Machine-learning estimates for known or invented materials.

Within ML-r²SCAN+rVV10, cubic Co₂MnSi(110) covered by tetragonal BaWO₄(001) (remark: this method failed a lab check) is found to have an ideal work of separation (W_sep) of 1.0 J m⁻².

Within ML-r²SCAN+rVV10, orthorhombic As₂SO₆(001) covered by orthorhombic ScAlN₂(100) [wurtzite (11-20)] (remark: this method failed a lab check) is found to have an ideal work of separation (W_sep) of 1.3 J m⁻².

tetragonal NbGa₃(001) covered by hexagonal Al₅C₃N(0001) was studied in ML-r²SCAN+rVV10 (remark: this method failed a lab check), where its ideal work of separation (W_sep) equals 1.4 J m⁻².

Within ML-r²SCAN+rVV10, cubic BP(110) covered by cubic LaB₆(111) (remark: this method failed a lab check) is found to have an ideal work of separation (W_sep) of 1.6 J m⁻².

Within ML-r²SCAN+rVV10, hexagonal WN(0001) covered by TiSi₂(010) (Cmcm) (remark: this method failed a lab check) is found to have an ideal work of separation (W_sep) of 5.9 J m⁻².

Pnma PtSi(100) on F-43m BP(110) was studied in ML-r²SCAN+rVV10 (remark: this method failed a lab check), where its ideal work of separation (W_sep) equals 2.3 J m⁻².

P-3m1 Ge2Sb2Te5(0001) on P21/c HfO2(10-1) was studied in ML-r²SCAN+rVV10 (remark: this method failed a lab check), where its ideal work of separation (W_sep) equals 0.4 J m⁻².

Within ML-r²SCAN+rVV10, orthorhombic YScO₃(001) covered by orthorhombic BaH₂(100), lattice match 4 (remark: this method failed a lab check) is found to have an ideal work of separation (W_sep) of 1.6 J m⁻².

cubic ZnTe(110) covered by cubic CoGa(111), lattice match 2 was studied in ML-r²SCAN+rVV10 (remark: this method failed a lab check), where its ideal work of separation (W_sep) equals 1.8 J m⁻².

rhombohedral RbLaO₂(0001) covered by orthorhombic Co₂Si(100) was studied in ML-r²SCAN+rVV10 (remark: this method failed a lab check), where its ideal work of separation (W_sep) equals 0.5 J m⁻².

Within ML-r²SCAN+rVV10, cubic Li₃NbO₄(110) covered by orthorhombic CsCuO(100) (remark: this method failed a lab check) is found to have an ideal work of separation (W_sep) of 0.7 J m⁻².

P-3m1 Sc2C(0001) on Pnma IrGe(101) was studied in ML-r²SCAN+rVV10 (remark: this method failed a lab check), where its ideal work of separation (W_sep) equals 4.0 J m⁻².